# Predictions of a model fitted to DFT for possibly hypothetical materials (not first-principles results)

Compound	Symmetry	System	Theory	Remark	Result
monoclinic GeBO3	P2_1/c	-	ML-DFT-HSE06	-	optical permittivity ε_opt 2.68
a-Ge0.52Ta0.35Zr0.13Ox	-	-	ML-DFT-r2SCAN	a learned potential made the glass	static relative permittivity 11.1
cubic Nb	Im-3m	isolated Cu solute atom	ML-DFT-r2SCAN	-	solution energy referenced to the solute's elemental chemical potential 0.46 eV
1L-PdS2 in contact with VSe2	-	-	ML-r2SCAN+rVV10 with HSE06 band edges	this method failed a lab check	E_c − E_F at the interface 1.17 eV
hexagonal Zr2CrSb	P-6m2	(11-22) slab	ML-r2SCAN+rVV10	-	surface formation energy 1.66 J/m2
R-3m PtCoO2(0001) on P-3m1 HfS2(0001)	-	-	ML-r2SCAN+rVV10 with HSE06 band edges	this method failed a lab check	E_c − E_F at the interface 0.32 eV
orthorhombic BaHo2NiO5	Immm	-	ML-DFT-r2SCAN	without LO-TO splitting	highest phonon wavenumber at q = 0 (without LO–TO splitting) 746 cm-1
amorphous Si43Al38Ca19 oxide	-	-	ML-r2SCAN+rVV10	a learned potential made the glass	dens. 2.68 g/cm³
RuAl(110)/Sc-terminated aluminium diboride-structured ScB2(11−21) interface	-	-	ML-r2SCAN+rVV10	this method failed a lab check	reversible work per unit area to separate the interface into two free surfaces 2.83 J/m2
hexagonal BiAl3Ge6Te12	P-6m2	-	ML-DFT-r2SCAN	-	predicted band gap 0.82 eV
tetragonal Hf2Zr13Zn3Rh3Au9	P-4m2	-	ML-DFT-PBEsol	-	bulk modulus B_0 149 GPa
rhombohedral SnAl2Se4	R-3m	-	ML-r2SCAN and r2SCAN+rVV10	-	static dielectric constant 16.8
a-As0.45Se0.3Te0.22Ge0.03	-	-	an ML model of a learned potential	-	dens. 4.68 g/cm³
tetragonal NiTi2O4	I4_1/amd	T/K = 300	ML-r2SCAN+U	-	isotopically pure lattice thermal conductivity 10.8 W/m-K
1L-SnSe2 in contact with Cu(100)	-	-	ML-r2SCAN+rVV10	-	unrelaxed W_sep 3.07 J/m2
tetragonal Ba3Hf3ZnGa2S13	P-4	-	ML-r2SCAN+rVV10	-	bulk modulus B_0 45.0 GPa